These calculated values have been blurred a little, so none is exact

According to approximate HSE06, substitutional W on the Hf site and an interstitial H atom side by side in Hf0.5Zr0.5O2 in hafnia's polar orthorhombic form, with Hf and Zr in alternate (001) planes has an energy gain upon W_Hf(0) + H_i(-1) → W_Hf–H_i(-1) of 0.52 eV.